Estimates only: a machine-learned model predicted what each named method would give, and no value below is a calculation or measurement. Some random noise has been added.

The surrogate DFT (r2SCAN) number for the dopant segregation energy (positive if the dopant prefers the semiconductor interior to every interface site) of Rh₂Ge (Co2Si type) on Si (001) with the molybdenum interstitial at the interface (remark: an idealized interface) is -2.2 eV.
The surrogate DFT (r2SCAN) functional places the segregation energy (minimum dopant energy over interface sites minus its energy within the semiconductor) for Re (hcp) on Si (110) with sulfur occupying one Si site at the interface (remark: an idealized interface) at -2.5 eV.
Within the surrogate DFT (r2SCAN) approximation, the bulk-to-interface segregation energy for the Al₂Mg₂O₅/Si (001) interface with a single zinc atom replacing Si (remark: an idealized interface; a learned potential made the glass) takes the value -0.25 eV.
Evaluating the segregation energy (dopant energy at the best interface site minus that inside the semiconductor) for the tantalum interstitial at an interface site in the V₂Ga₅ (relaxed from COD 9008112)/SiGe (001) stack (remark: an idealized interface) with surrogate DFT (r2SCAN) gives -2.0 eV.
[surrogate DFT (r2SCAN)] The segregation energy (dopant energy at the best interface site minus that inside the semiconductor) for selenium on a host lattice site at the interface of YZn (relaxed from COD 1541248) on Si (110) (remark: an idealized interface) is -3.9 eV.
If you need the total vacancy-dopant binding energy for a vacant site bordered by one S and three As in substitutional positions in diamond cubic Si (Fd-3m) (remark: all defects neutral), surrogate hybrid DFT (HSE06) gives 8.3 eV.
Q: What is the surrogate hybrid DFT (HSE06) pair binding energy (neutral defects, energy released on pairing) for a pair made of a Sr atom occupying a Zn lattice site and a P atom occupying a S lattice site in zinc-blende ZnS (F-43m)? A: about 0.3 eV.
Result for an extra copper atom between lattice sites at the Si (111) face beneath a layer of Y₃Ge₅ (remark: an idealized interface), surrogate DFT (r2SCAN) level, bulk-to-interface transfer energy (dopant energy at the best interface site minus that in the semiconductor): -0.9 eV.
For the S-Au pair (S(Ge)–Au(i)) in diamond-cubic Ge, we find the surrogate hybrid DFT (HSE06) binding energy (positive if they attract) (between neutral defects) to be about 1.6 eV.
